ML estimates for known or invented materials:

ML-r²SCAN+U run on Cd2 Ni1 O6 W1 (R3) finished: vibrational free energy (600 K) = -68 meV/atom
ML-r2SCAN run on La1 O5 Sr1 Ta1 (C2/c) finished: vibrational free energy (600 K) = -82 meV/atom
ML-r²SCAN+U run on Fe1 O6 Sn1 Te1 (P-31c) finished: vibrational free energy (600 K) = -35 meV/atom
ML-r2SCAN run on As2 Li2 Na1 Y1 (P-3m1) finished: vibrational free energy (600 K) = -125 meV/atom
ML-r2SCAN run on Mg3Po2MoC3O16 (R-3c) finished: vibrational free energy (600 K) = -14 meV/atom
ML-r2SCAN run on Eu1 Se6 Sr2 Ta1 (P1) finished: vibrational free energy (600 K) = -214 meV/atom
ML-r2SCAN run on Al2 O5 Ti1 (Pbam) finished: vibrational free energy (600 K) = 6 meV/atom
ML-r2SCAN run on Hf3 O8 Th1 (P1) finished: vibrational free energy (600 K) = -53 meV/atom
ML-r²SCAN+rVV10 run on Cl2 Li1 Tl1 (I4122) finished: vibrational free energy (600 K) = -207 meV/atom
ML-r²SCAN+rVV10 run on ZnIn4Sb4Se (F-43m) finished: vibrational free energy (600 K) = -219 meV/atom
ML-r2SCAN run on Co10 Cr2 S17 V3 (R-3) finished: vibrational free energy (600 K) = -86 meV/atom
ML-r2SCAN run on I1 Si2 Tb3 Te8 (C2/c) finished: vibrational free energy (600 K) = -223 meV/atom